Estimates, from a fitted model

Columns: ML-estimated band gap [electron volts]; ML-estimated Debye temperature Θ_D [kelvin]
Sn1.49As1.51S2 (C2/m) = 1.07 220
Ba2HgO5 = 2.61 230
Rb0.85Na0.15AlO2 = 6.13 430
Ba7La2ZnCr2O17 = 2.14 300
Eu2.7Sr0.3S4 (europium strontium sulfide) = 1.67 260
Sr2PdN2 (strontium palladium nitride) = 0.86 320
Ge0.38Sn0.62Bi2Te4 (R-3m) = 0.20 150
CsDyGeS4 = 3.20 200
C2Rb2AlF12 = 9.96 250
Eu2W5O18 (europium tungsten oxide) = 3.52 330
Zn0.93Cd0.07S (P63mc) = 3.47 330
Zn0.66Hg0.34Se = 1.19 210
Al4PbO7 (aluminum lead oxide) = 5.02 460
TlCr4.92Mo0.08S8 = 0.95 320
Cs2Gd4Ag4S9 (cesium gadolinium silver sulfide) = 2.34 220
K1.98Na0.02Mo2Se2O11 = 3.30 280
Tl7H7FO4 = 2.42 130
BPS2.84Se1.16 = 2.72 210
LiScAs1.6Sb0.4O7 = 4.74 460
LiTaZnS4 (lithium tantalum zinc sulfide) (Ama2) = 2.16 260
Sr3SnSb2Se8 = 0.92 200
KGe0.6Si0.4AsS5 = 2.56 230
Li2.55Na0.45PS4 = 3.56 320
Rb3Bi1.29Sb0.71Cl9 = 2.73 160